Surrogate-model predictions

ML-r²SCAN+rVV10 gives NiSb (10-10) on BiGaO3 (100) (remark: this method failed a lab check: work of separation) a work of separation W_sep of 0.66 J/m². ML-r²SCAN+rVV10 predicts that HfSi2 (010) on Lu (10-10) has a work of separation W_sep of 3.52 J/m². ML-r²SCAN+rVV10 gives PbO (100) on SrCaSi (001) a work of separation W_sep of 0.65 J/m². ML-r²SCAN+rVV10 gives Ti5Si4 (101) on RbBr (100) (remark: this method failed a lab check: work of separation) a work of separation W_sep of 0.56 J/m².